Output of a DFT surrogate for possibly hypothetical materials.

At the ML-r2SCAN level, hexagonal Cr₄AuGaC₂ [P6̄m2] shows a R(650 nm) of 55 %.